Properties predicted by machine learning.

Calculations on ScCuBC (#139) with ML-DFT-r2SCAN yield a reflectance (550 nm) of 43 %.